tetragonal Fe₃Co₄Ge(110) (P4/mmm, #123); ML-RPBE; H adsorption energy (RPBE) -0.53 eV
tetragonal Ag₂ZnSnS₄ (110)/trigonal ZrS₂ (0001); ML-r2SCAN+rVV10 (remark: this method failed a lab check); interfacial work of separation 0.25 J m-2
orthorhombic AlGaN₂ (010) [wurtzite (10-10)]/orthorhombic Rb₂PtS₂ (001); ML-r2SCAN+rVV10 (remark: this method failed a lab check); interfacial work of separation 0.47 J m-2
H in Co at 450 K; ML-r²SCAN; free energy of grain boundary segregation -0.24 eV
polar orthorhombic hafnia-structured HfO₂ (100)–Pd (111) interface; ML-r2SCAN+rVV10 with HSE06 band edges; n-type Schottky barrier height 2.50 eV
AcScPuO6 (P-31c), O migration by the vacancy mechanism, charge: -2, path: the easiest; ML-HSE06 on a learned potential's paths; migration energy 0.66 eV
rhombohedral Y₄IrPd₂ (R-3, #148); ML-r²SCAN; electron-phonon resistivity at 300 K 75 μΩ·cm
amorphous SiO₂–HfO₂ dielectric stack incorporating a layer of Bi–Ti–O with cation fractions of 50% Bi and 50% Ti; ML-r²SCAN (remark: a learned potential made the glass; this method failed a lab check; the HfO2 is largely crystalline); shift in threshold voltage -0.402 V
hexagonal Zr₆Zn₆WO₁₁(10-10) (P-62m, #189); ML-r²SCAN; E_vac − E_F 3.57 eV
hexagonal CaPb₃O₄ (P-62c, #190); ML-r²SCAN; electronic contribution to the dielectric constant from r2SCAN 5.47
non-crystalline Co₅₁B₂₀Ni₂₀Ta₉; ML-r²SCAN (remark: a learned potential made the glass); volumetric mass density 9.72 g/cm³
Li2ZrF6 (C2/c), Pr on Li's site; ML-r2SCAN with HSE06 band edges (remark: further charges may be stable; 4f levels left out); E(0/-1) - E_VBM 7.65 eV